# Output of a DFT surrogate (not simulated directly)

Calculations on potassium scandium tantalum carbide (KSc2Ta7C9) in P4/mmm, #123 with ML-DFT-r2SCAN yield a plasma frequency of 3.95 eV.
Calculations on CsSbS2 in P2 with ML-r2SCAN and r2SCAN+rVV10 yield a static dielectric constant of 10.9.
Calculations on samarium yttrium tantalum oxide (Sm2YTaO7) in Cmcm, #63 with ML-DFT-r2SCAN yield an electron effective mass of 1.43 electron masses.
With ML-DFT-r2SCAN, we obtain for a single Pd ↔ Zn site swap in intermetallic CuPdZn in Cmcm, #63 (charge: 0) an energy to exchange two nearby atoms of 0.74 eV.
With ML-DFT-r2SCAN, we obtain for zinc gallium nitride (Zn3GaN3) in P2_1/c, #14 a predicted band gap of 0.49 eV.
With ML-DFT-r2SCAN, we obtain for barium platinum sulfide (Ba4PtS3) in I4/mmm, #139 (remark: without LO-TO splitting) a highest zone-center phonon of 197 cm⁻¹.
Calculations on the (151) surface of WMo3 in Cmmm with ML-RPBE yield an adsorption energy of O by RPBE of -1.56 eV.
With ML-DFT-r2SCAN, we obtain for the (101) surface of lithium superoxide (LiO2) in P4_12_12, #92 (from the bulk band edges) an ionization energy of 5.70 eV.
Calculations on Fr2LiTiOF5 in C2/m, #12 with ML-DFT-HSE06 yield an electronic permittivity of 2.52.
Calculations on non-crystalline AlMoB (atomic ratio Al:Mo:B = 68:15:17) with ML-DFT-r2SCAN (remark: a learned potential made the glass; the modulus is about 15% above a fully relaxed glass's) yield a Young's modulus of 133 GPa.
Calculations on barium strontium palladium fluoride (BaSrPdF6) in Aea2, #41 with ML-DFT-r2SCAN yield a predicted band gap of 2.20 eV.
With ML-r2SCAN and r2SCAN+rVV10, we obtain for sodium chromium rhodium sulfide (Na4CrRh3S8) in R-3m, #166 a static dielectric constant of 12.2.
Calculations on β-(Al0.75In0.25)2O3/β-AlIn0.5Ga0.5O3 grown on β-Al0.5Ga1.5O3(010) with an ML model of a dielectric-dependent hybrid + SOC (remark: this method failed a lab check) yield an electron barrier from the first layer into the second of -0.82 eV.
With ML-r2SCAN+rVV10, we obtain for the MoCu2S4 homobilayer (remark: this method failed a lab check) a work of separation of 0.282 J/m².
With ML-DFT-r2SCAN, we obtain for the (10-11) surface of scandium zirconium carbide (Sc6Zr3C8) in P-31m, #162 a work function of 3.35 eV.
Calculations on GaGeS glass (atomic ratio Ga:Ge:S = 17:15:68) with an ML model of a learned potential yield a density of 2.72 g/cm³.